{"compound": "amorphous As11Si15Sb4Te66Ge4", "method": "an ML model of a learned potential", "mass density ρm [g/cc]": 4.97}
{"compound": "amorphous Ge15Se53Te32", "method": "ML-r2SCAN with HSE06's shift", "remark": "a learned potential made the glass; this method failed a lab check", "estimated optical gap E_opt from Tauc extrapolation [eV]": 1.06}
{"compound": "cubic Y4MgIr", "space_group": "F-43m", "system": "Ir_Y + Y_Ir antisite pair, charge: 0", "method": "ML-r2SCAN meta-GGA", "close anti-site pair energy [eV]": 3.41}
{"compound": "W (110)/Pb-terminated tetragonal perovskite-structured PbTiO3 (100)", "method": "ML-r2SCAN+rVV10", "remark": "this method failed a lab check", "interfacial work of separation [J/m^2]": 1.28}